Mo₃MnFe₈ (space group P3m1), neutral missing iron atom, iron chemical potential at its upper limit | ML-DFT-r2SCAN | ΔE_f 1.97 eV